Surrogate-model predictions

{"compound": "polar orthorhombic hafnium dioxide", "space_group": "Pca2_1, orthorhombic", "system": "Re–Lu complex (ReHf–LuHf)", "method": "ML-predicted HSE06", "binding energy Eb for (Lu_Hf-Re_Hf) (q = -5) from Lu_Hf (q = -1) + Re_Hf (q = -4) (energy cost of separating the pair) [eV]": -0.43}
{"compound": "monoclinic ZrO2", "space_group": "P21/c", "system": "Na on Zr's site next to Na on Zr's site", "method": "surrogate HSE06", "remark": "shallow levels aren't counted", "(-6/-4) transition level above the valence band [eV]": 2.56}